ML estimates for real and hypothetical materials (not calculations):

[ML-HSE] Ni5Co9Zn2Sr12 in P6_3/mmc, hexagonal: estimated band gap E_g = 0.00 eV